Surrogate-model predictions for real and hypothetical materials

MgZr3Ni4Sn2Sb2 (space group C2/c, #15); ML-DFT-r2SCAN; hole mass: 1.09 m_e
Sr2WO4S (space group Fmm2, #42); ML-DFT-r2SCAN; hole mass: 1.36 m_e